Machine-learning estimates, not calculations

HfO2 (space group Pca21), Br_O–V_O pair [+1], polar orthorhombic by ML-r2SCAN -> migration barrier 2.82 eV